Pd9BiSb2(110) slab (space group No. 123) by ML-DFT-r2SCAN → WF 4.51 eV
(NH4)8Si(SeBr6)3Br6 (space group No. 221) by ML-HSE06+D3 → predicted band gap E_g 2.42 eV
AlAsP (P content 18.75%)/In0.125Al0.5625Ga0.3125P heterojunction (substrate: AlAs(110)) by ML-HSE06 + spin-orbit coupling (remark: this method failed a lab check) → valence band offset E_v(AlAs0.8125P0.1875) − E_v(In0.125Al0.5625Ga0.3125P) 0.05 eV
Mg3SiO2(AlO3)2(100) slab (space group No. 12), from the bulk band edges by ML-DFT-r2SCAN → valence band maximum below the vacuum level 6.84 eV
Sr2ZnN2(001) [I4/mmm] with a LaSn3(100) [Pm-3m] overlayer by ML-r2SCAN+rVV10 (remark: this method failed a lab check) → interface separation energy 1.11 J/m^2
Ti3NbIr2N2 (space group R-3m) by ML-DFT-r2SCAN → bulk modulus 264 GPa
ZrO2(110) [Pca2_1] with a FeNi(101) [P4/mmm] overlayer by ML-r2SCAN+rVV10 (remark: this method failed a lab check) → interface separation energy 1.85 J/m^2
Li(110) on an In2O3(110) (bixbyite structure) substrate by ML-r2SCAN+rVV10 (remark: this method failed a lab check) → work of interfacial separation per unit area 2.54 J/m^2